Estimated by a model fitted to DFT

Task: estimate the ML-estimated r²SCAN+rVV10 result for orthorhombic CuTe(001)/α-Ga(001).
Answer: work of interfacial separation 0.5 J m⁻²

Q: What does ML-estimated r²SCAN+rVV10 give for I4/mmm TiAl3(112) on P63/mmc NiAs(10-10)?
A: The work of interfacial separation is 2.2 J m⁻².

Task: estimate the ML-estimated r²SCAN+rVV10 result for cubic HoTl(111)/orthorhombic Sr2Ge(010) (remark: this method failed a lab check: work of separation).
Answer: work of interfacial separation 1.5 J m⁻²

Q: What does ML-estimated r²SCAN+rVV10 give for hexagonal CaIn2P2(0001)/orthorhombic Cs2S3(110)?
A: The work of interfacial separation is 0.6 J m⁻².

Task: estimate the ML-estimated r²SCAN+rVV10 result for rock-salt GdSb(100)/tetragonal InBi(001).
Answer: work of interfacial separation 0.6 J m⁻²

Q: What does ML-estimated r²SCAN+rVV10 give for antifluorite Rh2P(110)/tetragonal PaAs2(001)?
A: The work of interfacial separation is 2.2 J m⁻².

Q: What does ML-estimated r²SCAN+rVV10 give for orthorhombic GdAlO3(100)/rhombohedral ZnPdF6(01-12)?
A: The work of interfacial separation is 3.2 J m⁻².

Q: What does ML-estimated r²SCAN+rVV10 give for monoclinic BiVO4(010)/cubic RbCl(100)?
A: The work of interfacial separation is 0.3 J m⁻².

Q: What does ML-estimated r²SCAN+rVV10 give for C2/c YNbO4(010) on P21/m TiS3(001)?
A: The work of interfacial separation is 0.3 J m⁻².

Q: What does ML-estimated r²SCAN+rVV10 give for rhombohedral GaF3(0001)/orthorhombic RbO(011)?
A: The work of interfacial separation is 0.7 J m⁻².

Q: What does ML-estimated r²SCAN+rVV10 give for CsCl-type ThTe(111)/monoclinic MoO2(100)?
A: The work of interfacial separation is 2.8 J m⁻².

Q: What does ML-estimated r²SCAN+rVV10 give for orthorhombic InS(010)/orthorhombic HfGeTe4(010)?
A: The work of interfacial separation is 0.3 J m⁻².

Task: estimate the ML-estimated r²SCAN+rVV10 result for hcp Os(10-11)/cubic ScPd3(100).
Answer: work of interfacial separation 4.5 J m⁻²

Q: What does ML-estimated r²SCAN+rVV10 give for cubic GaP(110)/monoclinic CaGa4O7(110)?
A: The work of interfacial separation is 1.5 J m⁻².

Q: What does ML-estimated r²SCAN+rVV10 give for P63/mmc Ti3Al(0001) on Pnnm PtGe2(010)?
A: The work of interfacial separation is 3.2 J m⁻².

Q: What does ML-estimated r²SCAN+rVV10 give for D03 LaMg3(110)/cubic NbC(100)?
A: The work of interfacial separation is 2 J m⁻².

Q: What does ML-estimated r²SCAN+rVV10 give for α-MoGe2(001)/monoclinic Nb2Se(100)?
A: The work of interfacial separation is 2.5 J m⁻².

Q: What does ML-estimated r²SCAN+rVV10 give for hexagonal Sr(10-10)/orthorhombic Ca2SnO4(010) (remark: this method failed a lab check: work of separation)?
A: The work of interfacial separation is 2.8 J m⁻².

Q: What does ML-estimated r²SCAN+rVV10 give for hexagonal Hf(10-11)/monoclinic SrBi2O4(100) (remark: this method failed a lab check: work of separation)?
A: The work of interfacial separation is 2 J m⁻².

Task: estimate the ML-estimated r²SCAN+rVV10 result for pyrite-type PdAs2(110)/tetragonal Sn(101).
Answer: work of interfacial separation 1.5 J m⁻²

Q: What does ML-estimated r²SCAN+rVV10 give for tetragonal AgIn5Se8(001)/orthorhombic FeSe2(101)?
A: The work of interfacial separation is 0.6 J m⁻².

Q: What does ML-estimated r²SCAN+rVV10 give for rhombohedral RbHoSe2(11-20)/cubic Mg2Sn(111)?
A: The work of interfacial separation is 0.8 J m⁻².

Task: estimate the ML-estimated r²SCAN+rVV10 result for rhombohedral Ni3S2(01-12)/orthorhombic Au2O3(110) (remark: this method failed a lab check: work of separation).
Answer: work of interfacial separation 3.5 J m⁻²

Q: What does ML-estimated r²SCAN+rVV10 give for hexagonal Mg(0001)/rhombohedral RbLaS2(0001) (remark: this method failed a lab check: work of separation)?
A: The work of interfacial separation is 0.2 J m⁻².